Machine-learning estimates for materials that may not exist (not first-principles results):

formula	symmetry	case	theory	γ_surf [J/m2]
YIrSi	P213	(201) surface	ML-r2SCAN	1.68